{"compound": "orthorhombic Sn2Bi2S5", "space_group": "Pnma", "system": "neutral sulfur vacancy (V_{S})", "method": "ML-r²SCAN+rVV10", "total magnetic moment difference (cell with one vacancy minus perfect cell) [μB]": -0.001}
{"compound": "orthorhombic Li2Sr4BiAsSe2", "space_group": "Pmmn", "system": "neutral selenium vacancy (V_{Se})", "method": "ML-r²SCAN+rVV10", "total magnetic moment difference (cell with one vacancy minus perfect cell) [μB]": 0.002}
{"compound": "orthorhombic YRuSi", "space_group": "Ima2", "system": "neutral yttrium vacancy (V_{Y})", "method": "ML-r2SCAN", "total magnetic moment difference (cell with one vacancy minus perfect cell) [μB]": -0.001}
{"compound": "MgPtH", "space_group": "P-6m2", "system": "neutral Pt vacancy", "method": "ML-r2SCAN", "total magnetic moment difference (cell with one vacancy minus perfect cell) [μB]": -0.002}
{"compound": "orthorhombic Ca11Ag4Pt9", "space_group": "Cmmm", "system": "neutral platinum vacancy (V_{Pt})", "method": "ML-r2SCAN", "total magnetic moment difference (cell with one vacancy minus perfect cell) [μB]": 0.002}
{"compound": "monoclinic Sc5SiS5", "space_group": "C2/m", "system": "neutral sulfur vacancy (V_{S})", "method": "ML-r2SCAN", "total magnetic moment difference (cell with one vacancy minus perfect cell) [μB]": 0.003}
{"compound": "cubic YCu3Be", "space_group": "Pm-3m", "system": "neutral yttrium vacancy (V_{Y})", "method": "ML-r2SCAN", "total magnetic moment difference (cell with one vacancy minus perfect cell) [μB]": 0.002}
{"compound": "hexagonal VInSe2", "space_group": "P6_3/mmc", "system": "neutral selenium vacancy (Vac_{Se})", "method": "ML-r²SCAN+rVV10", "total magnetic moment difference (cell with one vacancy minus perfect cell) [μB]": 0.182}
{"compound": "tetragonal SrRu2Bi2", "space_group": "I4/mmm", "system": "neutral ruthenium vacancy (V_{Ru})", "method": "ML-r²SCAN+rVV10", "total magnetic moment difference (cell with one vacancy minus perfect cell) [μB]": 0.009}
{"compound": "orthorhombic AgSbSe", "space_group": "Pnma", "system": "neutral silver vacancy (V_{Ag})", "method": "ML-r2SCAN", "total magnetic moment difference (cell with one vacancy minus perfect cell) [μB]": -0.001}
{"compound": "tetragonal TiNiRu2", "space_group": "P4_2/mmc", "system": "neutral titanium vacancy (V_{Ti})", "method": "ML-r2SCAN", "total magnetic moment difference (cell with one vacancy minus perfect cell) [μB]": 0.031}
{"compound": "monoclinic Y2Ag3SbSe6", "space_group": "C2/m", "system": "neutral selenium vacancy (V_{Se})", "method": "ML-r2SCAN", "total magnetic moment difference (cell with one vacancy minus perfect cell) [μB]": 0.002}
{"compound": "tetragonal Ac2TeO6", "space_group": "P4_2/mnm", "system": "neutral oxygen vacancy (V_{O})", "method": "ML-r2SCAN", "total magnetic moment difference (cell with one vacancy minus perfect cell) [μB]": 0.000}
{"compound": "trigonal Ca2Sc2S5", "space_group": "P-3m1", "system": "neutral sulfur vacancy (V_{S})", "method": "ML-r²SCAN+rVV10", "total magnetic moment difference (cell with one vacancy minus perfect cell) [μB]": 0.006}
{"compound": "monoclinic calcium diphosphate", "space_group": "C2/c", "system": "neutral oxygen vacancy (V_{O})", "method": "ML-r2SCAN", "total magnetic moment difference (cell with one vacancy minus perfect cell) [μB]": 0.004}
{"compound": "cubic Sc3Al2Zn8Pd3", "space_group": "Pm-3m", "system": "neutral zinc vacancy (V_{Zn})", "method": "ML-r2SCAN", "total magnetic moment difference (cell with one vacancy minus perfect cell) [μB]": 0.002}
{"compound": "Zn2PdO4", "space_group": "P3c1", "system": "neutral O vacancy", "method": "ML-r2SCAN", "total magnetic moment difference (cell with one vacancy minus perfect cell) [μB]": -0.002}
{"compound": "trigonal InSeN", "space_group": "P-3m1", "system": "neutral indium vacancy (V_{In})", "method": "ML-r²SCAN+rVV10", "total magnetic moment difference (cell with one vacancy minus perfect cell) [μB]": 0.000}
{"compound": "trigonal Cr2(TeO3)3", "space_group": "P-3c1", "system": "neutral tellurium vacancy (V_{Te})", "method": "ML-r2SCAN", "total magnetic moment difference (cell with one vacancy minus perfect cell) [μB]": 1.291}
{"compound": "rhombohedral Al3SbSe3", "space_group": "R3m", "system": "neutral aluminum vacancy (V_{Al})", "method": "ML-r²SCAN+rVV10", "total magnetic moment difference (cell with one vacancy minus perfect cell) [μB]": 0.004}
{"compound": "CuHfO2", "space_group": "P3m1", "system": "neutral O vacancy", "method": "ML-r²SCAN+rVV10", "total magnetic moment difference (cell with one vacancy minus perfect cell) [μB]": 0.000}
{"compound": "TiNbN2", "space_group": "Pnma", "system": "neutral N vacancy", "method": "ML-r2SCAN", "total magnetic moment difference (cell with one vacancy minus perfect cell) [μB]": 0.002}
{"compound": "CaPb3Se4", "space_group": "Cmmm", "system": "neutral Ca vacancy", "method": "ML-HSE06", "total magnetic moment difference (cell with one vacancy minus perfect cell) [μB]": 0.005}
{"compound": "trigonal LiBa4BiTe3", "space_group": "P-3m1", "system": "neutral tellurium vacancy (V_{Te})", "method": "ML-r²SCAN+rVV10", "total magnetic moment difference (cell with one vacancy minus perfect cell) [μB]": 0.007}